Estimated by a model fitted to DFT

formula; symmetry; case; theory; remark; result
3C-silicon carbide; -; carbon-vacancy-assisted migration of carbon-site manganese, -1 charge state; ML-estimated r²SCAN; -; migration barrier 4.91 eV
zinc-blende gallium antimonide; -; Be_Ga–Cd_Ga complex; ML-HSE; -; binding energy (positive if they attract) (Be_Ga(-1) + Cd_Ga(-1) → Be_Ga–Cd_Ga(-2)) -0.19 eV
HfSiO4 (hafnium silicate); I41/amd; Ba_Si–La_Hf complex; estimated HSE; -; binding energy (positive if they attract) (Ba_Si(+2) + La_Hf(-1) → Ba_Si–La_Hf(+1)) 0.93 eV
c-silicon; -; Co_i–Li_i complex; surrogate HSE; shallow levels aren't counted; transition level above valence band (+2/+1) 0.68 eV